Surrogate-model predictions

Migration of the N interstitial in θ-Al2O3 in C2/m, No. 12 (1+ charge state) was studied in estimated r2SCAN, where its migration barrier equals 1.74 eV.
Within ML-predicted r2SCAN, Hf migration by the interstitial mechanism in SiC in P63mc (4H, charge +2) is found to have a migration barrier of 2.28 eV.